At the ML-r2SCAN meta-GGA level, the (101) surface of Pd2Cu5Al (Pbam) shows a WF of 4.6 eV.
According to ML-HSE06 hybrid DFT, amorphous 33.6Al₂O₃·26.4Sc₂O₃·40SiO₂ (remark: a learned potential made the glass) has an estimated energy gap including band tails of 5.5 eV.
At the ML-r2SCAN with HSE06 band edges level, Ga on In's site in In7GaP8 (F-43m) (remark: further charges may be stable) shows a charge-state transition level (-/0) referenced to the VBM of 1.8 eV.
According to ML-r2SCAN meta-GGA, a pair of Pd_Zn and Zn_Pd antisite defects in Pd₅ZnIn₂ intermetallic (Pbam) (charge: 0) has an energy cost of swapping two nearby atoms of 1.1 eV.
According to ML-r2SCAN+rVV10 with HSE06 band edges, a Sc₂S₃ (001)/As₂Se₃ (010) stack has a VBO (Sc₂S₃ − As₂Se₃) of -0.1 eV.
At the ML-r2SCAN meta-GGA level, Ge and Sn on each other's sites in Zn2SnGeP4 (I-4) (charge: 0) shows an energy cost of swapping two nearby atoms of 0.0 eV.
According to ML-r2SCAN+rVV10, Ru (0001) covered by CuAu (110) (remark: this method failed a lab check) has a W_sep of 3.7 J/m^2.
At the ML-r2SCAN meta-GGA level, amorphous Hf₆₅Zr₁₃Ta₁₁B₁₁ (remark: a learned potential made the glass; the modulus is about 15% above a fully relaxed glass's) shows a Young's modulus of 97 GPa.
At the ML-r2SCANh level, O11 Pb2 Tc2 Y2 Zr1 (C2) shows a low-frequency dielectric constant of 41.
According to ML-r2SCAN+rVV10, amorphous Ni₅₄Al₃₆H₁₀ (density 2.672 g/cm³) (remark: a learned potential made the glass) has a Young's modulus of 176 GPa.
According to an ML model of a learned potential, amorphous 95.4SiO₂·2.6Sc₂O₃·2.1SrO has a mass density (ρ) of 2.3 g cm⁻³.
According to ML-DD-RSH-CAM, As vacancy in K5AuAs2 (P63/mmc) (remark: further charges may be stable) has a charge-state transition level (0/+) referenced to the VBM of 1.4 eV.
At the ML-r2SCAN meta-GGA level, amorphous Fe₆₁B₁₇P₂₂ (remark: a learned potential made the glass) shows a mass density (ρ) of 6.6 g cm⁻³.
At the ML-r2SCAN+rVV10 level, C₂H₆BrN₅ (P2₁2₁2₁) shows an effective mass of electrons of 6 m_0.
At the ML model of the study of adsorption in HSE06+D4 (starting from r2SCAN+rVV10's structures) level, the (102) surface of Ba6Zn6HfS14 (I4/mcm) shows an E_ads(S) from HSE06+D4 of -0.2 eV.
At the ML-r2SCAN meta-GGA level, Sr₂Zn₃Au intermetallic (Imm2) shows a G of 16 GPa.
According to ML-r2SCAN meta-GGA, ScAgS₂ (scandium silver sulfide) (P4₁2₁2) has a K_0 of 72 GPa.
At the ML-r2SCAN meta-GGA level, Cs₅Hg₁₉ intermetallic (I4/m) shows an E_f of -0.2 eV atom⁻¹.
At the ML-HSE06 hybrid DFT level, KIn₂Br₆ (potassium indium bromide) (C2/m) shows an estimated bandgap of 1.0 eV.
According to ML-r2SCAN+U and HSE06, In₂Ti₅O₁₂ (indium titanium oxide) (C2/m) has an electronic dielectric constant of 5.3.
According to an ML model of the study of adsorption in HSE06 (starting from r2SCAN's structures), a (130) slab of ScHf₄N₆ (scandium hafnium nitride) (Cmcm) has a H adsorption energy (HSE06) of -0.5 eV.
According to ML-r2SCAN meta-GGA, Sr₂Ag₆CdAl intermetallic (C2/m) has an unscreened plasma frequency of 4.0 eV.
According to ML-r2SCAN meta-GGA, Li3Cr2NpS6 (C2/m) has a K_0 of 60 GPa.
According to ML-r2SCAN with HSE06's shift, amorphous Ge55Si33B12 oxynitride with 53% N (remark: a learned potential made the glass; this method failed a lab check) has an estimated Tauc optical gap of 3.7 eV.